## Ba2SrUO6 in Cm
ML-r²SCAN with spin–orbit coupling results
SOC-induced valence-band spin splitting: 18.39 meV

## orthorhombic CsSr$_{2}$Cd$_{2}$P$_{3}$ in Pnma
ML-r²SCAN with spin–orbit coupling results
SOC-induced valence-band spin splitting: 0.00 meV

## monoclinic Na$_{4}$MnGa$_{2}$Si$_{2}$Se$_{9}$ in P2$_{1}$/m
ML-r²SCAN with spin–orbit coupling results
SOC-induced valence-band spin splitting: 0.00 meV

## KLiMnS2 in I-4m2
ML-r²SCAN with spin–orbit coupling results
SOC-induced valence-band spin splitting: 0.09 meV

## Na3ScBi2Se6 in C2/m
ML-r²SCAN with spin–orbit coupling results
SOC-induced valence-band spin splitting: 0.00 meV

## rhombohedral InGaAsP in R3m
ML-r²SCAN with spin–orbit coupling results
SOC-induced valence-band spin splitting: 0.08 meV

## tetragonal AgRh(CrO$_{4}$)$_{2}$ in P4$_{1}$22
ML-r²SCAN with spin–orbit coupling results
SOC-induced valence-band spin splitting: 5.24 meV

## monoclinic C$_{10}$H$_{12}$I$_{8}$N$_{2}$S in C2/c
ML-r²SCAN with spin–orbit coupling results
SOC-induced valence-band spin splitting: 0.00 meV

## Cs6La4Hf3Bi2O18 in P-1
ML-r²SCAN with spin–orbit coupling results
SOC-induced valence-band spin splitting: 0.00 meV

## FrSiCl5 in P1
ML-r²SCAN with spin–orbit coupling results
SOC-induced valence-band spin splitting: 4.93 meV

## rhombohedral Tl$_{6}$PbBr$_{8}$ in R$\bar{3}$
ML-r²SCAN with spin–orbit coupling results
SOC-induced valence-band spin splitting: 0.00 meV

## triclinic Gd$_{4}$Y$_{12}$O$_{23}$ in P1
ML-r²SCAN with spin–orbit coupling results
SOC-induced valence-band spin splitting: 2.19 meV

## cubic RuSeS in Fm$\bar{3}$
ML-r²SCAN with spin–orbit coupling results
SOC-induced valence-band spin splitting: 0.00 meV

## C16H28Nb2O5Te in P1
ML-r²SCAN with spin–orbit coupling results
SOC-induced valence-band spin splitting: 7.78 meV

## triclinic B$_{10}$H$_{6}$AgNO$_{2}$ in P$\bar{1}$
ML-r²SCAN with spin–orbit coupling results
SOC-induced valence-band spin splitting: 0.00 meV

## CsBiSr2Br8 in R-3
ML-r²SCAN with spin–orbit coupling results
SOC-induced valence-band spin splitting: 0.00 meV

## C4H5N3 in Cmc21
ML-r²SCAN with spin–orbit coupling results
SOC-induced valence-band spin splitting: 0.01 meV

## cubic Li$_{2}$AgSb in F$\bar{4}$3m
ML-r²SCAN with spin–orbit coupling results
SOC-induced valence-band spin splitting: 0.08 meV

## trigonal BiCoTeO$_{6}$ in P$\bar{3}$1c
ML-r²SCAN with spin–orbit coupling results
SOC-induced valence-band spin splitting: 0.00 meV

## LiGaGe2Se6 in Cc
ML-r²SCAN with spin–orbit coupling results
SOC-induced valence-band spin splitting: 9.57 meV

## AgTl2GaTe4 in I-42m
ML-r²SCAN with spin–orbit coupling results
SOC-induced valence-band spin splitting: 13.90 meV

## monoclinic Rb$_{2}$Mg$_{5}$B$_{4}$N$_{8}$ in C2/c
ML-r²SCAN with spin–orbit coupling results
SOC-induced valence-band spin splitting: 0.00 meV

## rhombohedral Sr$_{6}$GdGa(BO$_{3}$)$_{6}$ in R$\bar{3}$
ML-r²SCAN with spin–orbit coupling results
SOC-induced valence-band spin splitting: 0.01 meV

## rhombohedral BaPbCl$_{6}$ in R$\bar{3}$
ML-r²SCAN with spin–orbit coupling results
SOC-induced valence-band spin splitting: 0.00 meV